Crystal, Method, Valence band offset ΔE_v (positive if lower in the substrate) [eV]
P-3m1 SrMg2As2(0001) on Fd-3m ZnAl2O4(100), ML-r2SCAN+rVV10 with HSE06 band edges, 3.34